ML-RPBE gives HfMg$_{2}$Si$_{5}$ (1 3 0) in Cmcm, #63 an adsorption energy of Cl by RPBE of -1.53 eV.
ML-RPBE predicts that CuSn$_{23}$Ni$_{34}$NaGe$_{5}$ (0 0 1) in Cmmm, #65 has an adsorption energy of N by RPBE of 0.78 eV.
an ML model of the study of adsorption in HSE06 (starting from r2SCAN's structures) predicts that the (101) surface of MnRhZn in Pnma has an adsorption energy of OH by HSE06 of -0.59 eV.
ML-RPBE predicts that SnHfBa (10$\bar{1}$2) in P6$_{3}$/mmc, #194 has an adsorption energy of CO by RPBE of -1.97 eV.
ML-r2SCAN meta-GGA predicts that TaTi$_{3}$C$_{2}$ (01$\bar{1}$5) in R$\bar{3}$m, #166 has an adsorption energy of H by r2SCAN of -1.46 eV.
ML-RPBE gives the (010) surface of ErVB4 in Pbam an adsorption energy of CO by RPBE of -1.97 eV.
ML-RPBE gives Pt$_{2}$Ir (0001) in P$\bar{3}$m1, #164 an adsorption energy of N by RPBE of 1.03 eV.
an ML model of the study of adsorption in HSE06 (starting from r2SCAN's structures) gives Zr$_{8}$NiGe$_{2}$As$_{16}$Pd (10$\bar{1}$0) in P$\bar{3}$m1, #164 an adsorption energy of OH by HSE06 of -0.97 eV.
an ML model of the study of adsorption in HSE06 (starting from r2SCAN's structures) gives the (1 0 1) facet of sodium perchlorate (NaClO$_{4}$) in Pnma, #62 an adsorption energy of OH by HSE06 of 2.40 eV.
ML-BEEF-vdW, on RPBE's structures predicts that WTmN$_{2}$ (1 0 1) in Pnma, #62 has an adsorption energy of CO by BEEF-vdW of -2.05 eV.
an ML model of the study of adsorption in HSE06+D4 (starting from r2SCAN+rVV10's structures) predicts that the (1 1 0) facet of boron antimonide (BSb) in F$\bar{4}$3m, #216 has an adsorption energy of Cl by HSE06+D4 of -1.25 eV.
ML-RPBE gives the (11-23) surface of Hf3O in R-3c an adsorption energy of H by RPBE of -1.10 eV.
ML-RPBE predicts that the (10-10) surface of CuPt2Se6 in P-31m has an adsorption energy of C by RPBE of 3.81 eV.
an ML model of the study of adsorption in HSE06 (starting from r2SCAN+rVV10's structures) gives the (110) surface of Ag2HgSiTe4 in I-42m an adsorption energy of O by HSE06 of 0.69 eV.
an ML model of the study of adsorption in HSE06+D4 (starting from r2SCAN's structures) gives the (001) surface of Y4Pt3Ga in Pmm2 an adsorption energy of H by HSE06+D4 of -0.64 eV.
ML-RPBE gives CoBa (10$\bar{1}$0) in P6$_{3}$/mmc, #194 an adsorption energy of CO by RPBE of -1.03 eV.
ML-RPBE gives SnLa$_{3}$ (1 1 1) in Pm$\bar{3}$m, #221 an adsorption energy of NH3 by RPBE of -0.64 eV.
an ML model of the study of adsorption in HSE06 (starting from r2SCAN's structures) predicts that NaC$_{4}$ (0 1 $\bar{2}$) in P1, #1 has an adsorption energy of H by HSE06 of -0.12 eV.
an ML model of the study of adsorption in HSE06+D4 (starting from r2SCAN's structures) gives the (100) surface of Sr2IrSi in Pnma an adsorption energy of CO by HSE06+D4 of -2.27 eV.
an ML model of the study of adsorption in HSE06 (starting from r2SCAN's structures) gives Hg$_{2}$Fe$_{2}$Dy$_{5}$B$_{10}$ (0 1 0) in Immm, #71 an adsorption energy of OH by HSE06 of -1.64 eV.
ML-RPBE predicts that Ru$_{3}$PaB (1 0 0) in Pm$\bar{3}$m, #221 has an adsorption energy of H by RPBE of -0.61 eV.
an ML model of the study of adsorption in HSE06+D4 (starting from r2SCAN's structures) gives SnSr$_{2}$O$_{3}$ (0 0 1) in P2$_{1}$/c, #14 an adsorption energy of OH by HSE06+D4 of 0.54 eV.
ML-r2SCAN meta-GGA predicts that the (11-21) surface of NdAuGa in P-62m has an adsorption energy of CO by r2SCAN of -1.16 eV.
ML-RPBE predicts that the (001) surface of LaMgGa in C2/m has an adsorption energy of H by RPBE of -0.35 eV.